Estimates, from a fitted model

# ML-estimated atomic volume [Å³ per atom]; ML-estimated bulk modulus [GPa]; ML-estimated thermal conductivity [W/(m K)]; ML-estimated formation enthalpy [eV/atom]
MgHg6P4Br6 = 26 29.5 0.60 -0.52
NaYb(MoSe4)2 = 25 33.9 1.15 -0.78
Na1.05K19.95Al3Te12O16 = 26 23.9 0.93 -1.59
MnBi2HO7 = 12.0 110 2.15 -1.25
Cs3Gd2Cl9 = 32 18.9 0.82 -2.54
PrAl5BrO11 = 12.1 136 3.26 -3.07
Na5In3F14 = 13.1 45.7 2.28 -2.90
PrH6N2Cl3 = 13.8 24.0 1.08 -1.10